Ca9Y2O12 in P2/m; ML-r²SCAN; mean electron effective mass 0.66 m_e
C4H6O6 in P-1; ML-r2SCAN+rVV10; mean electron effective mass 4.6 m_e
CdBeSn2Sb4 (cadmium beryllium tin antimonide) in I-4; ML-HSE06+SOC; mean electron effective mass 0.120 m_e
Ti2B16ON16(BO3)2 in P-3; ML-r²SCAN; mean electron effective mass 3.0 m_e
Rb2SrNpTe4 (rubidium strontium neptunium telluride) in P2/m; ML-r2SCAN+rVV10; mean electron effective mass 6.5 m_e
Ti2Fe4SnSi (titanium iron tin silicide) in P4/mmm; ML-r²SCAN; mean electron effective mass 2.15 m_e
Cd8Si4Sn3GeP16 in I-4; ML-r²SCAN; mean electron effective mass 0.181 m_e
K3Na(SO4)2 in C2/c; ML-r²SCAN; mean electron effective mass 0.52 m_e
C14H16MnN2O6 in P2_1/c; ML-r2SCAN+rVV10; mean electron effective mass 6.5 m_e
SrY2NiO5 in Immm; ML-r2SCAN+U; mean electron effective mass 0.78 m_e
Sr3PbSe4 in Cmmm; ML-r2SCAN+rVV10; mean electron effective mass 0.35 m_e
Er9In5Se21 (erbium indium selenide) in R3; ML-r²SCAN; mean electron effective mass 0.43 m_e